Surrogate-model predictions

ML-r²SCAN shifted to the HSE06 gap predicts that Ca3SeO6 [R-3] has a refractive index at 589 nm for light polarized along c of 1.8.
ML-r²SCAN+rVV10 predicts that HfTeSe [C2/m] has a daylight transmittance of a 10 nm film of 38 %.
ML-DFT-r2SCAN predicts that La$_4$Hf$_4$GaCu$_3$ [P2/m] has a bulk modulus divided by modulus of rigidity of 2.5.
ML-r²SCAN+rVV10 and r²SCAN gives KHoS$_2$ [P6$_3$/mmc] a polaron binding energy for electrons of 72 meV.